Calculated results with some random noise added

Formula  Symmetry  System  Theory  Remark  Result
4H-SiC  -  one S atom in place of a host C atom with one Ti atom in place of a host Si atom as its nearest neighbour  approximate HSE06  -  complex binding energy for total charge 0 1.44 eV
wurtzite GaN  -  Fe atom occupying a Ga site paired with Sc in place of one Ga atom  approximate HSE06  -  binding energy (positive if they attract) (Fermi level at mid-gap) -0.19 eV
Pt  #225  vacancy-mediated vanadium diffusion on the platinum sublattice, fcc  approximate r²SCAN  In r2SCAN the guest polarises the host, so that the supercell has 14 Bohr magnetons at the lowest form, and 4 at the saddle  3D migration barrier 1.71 eV
ZB GaAs  -  nearest-neighbour pair of the In_Ga substitutional defect and a single Zn atom replacing Ga  approximate HSE06  -  binding energy (attraction positive) for In_Ga(0) + Zn_Ga(-1) → In_Ga–Zn_Ga(-1) -0.41 eV
bixbyite In2O3  -  empty O lattice site as a nearest neighbour of a single F atom replacing O  approximate HSE06  -  binding energy in the neutral charge state 0.3 eV
GaSb  F-43m  interstitial Au atoms in the +1 charge state, zinc-blende  approximate r2SCAN  -  kinetic barrier to long-range diffusion (in all three dimensions) 0.23 eV
Y3Al5O12  -  interstitial Fe atoms with charge +3, garnet, unpaired electrons: 5  approximate HSE06  -  hopping barrier for long-range diffusion (in all three dimensions) 1.07 eV
cubic BN  -  C_N substitutional defect adjacent to substitutional Be on the B site  approximate HSE06  -  energy released by the reaction Be_B(-1) + C_N(+1) → Be_B–C_N(0) 1.76 eV
Si-I  -  Al-on-Si substitution with a single Ni interstitial as its nearest neighbour  approximate HSE06  -  binding energy (positive if they attract) (Al_Si(-1) + Ni_i(0) + h⁺ → Al_Si–Ni_i(0)) 0.91 eV
HfO2  -  Mo(i) with charge +2, monoclinic, unpaired electrons: 2  approximate r2SCAN  -  activation energy for migration (along [1 0 1]) 2.24 eV
hexagonal La2O3  P-3m1  Hf_La-Zr_La pair  approximate HSE06  -  binding energy of the +2 complex 0.43 eV
HfSiO4  I41/amd  O monovacancy directly beside La substituting for Hf  approximate HSE06  -  complex binding energy with E_F at the valence band's top 0.85 eV
α-quartz SiO2  -  Ge substituting for Si next to a Mg atom occupying a Si site  approximate HSE06  -  transition level above valence band (-1/-2) 2.66 eV
monoclinic ZrO2  -  Si-on-Zr substitution directly beside Cl at a site normally held by O  approximate HSE06  the host may rearrange around Cl_O–Si_Zr(+3)  transition level above valence band (+3/+1) 0.37 eV
wurtzite AlN  -  -3 state of Fe_Al with a neighbouring V_Al, unpaired electrons: 5  approximate r2SCAN  -  hopping barrier for long-range diffusion (within the (0 0 1) plane) 1.79 eV
cubic Y2O3  Ia-3  extra H atom between lattice sites adjacent to the Al-on-Y substitution  approximate HSE06  -  binding energy (positive if they attract) (between neutral defects) -0.45 eV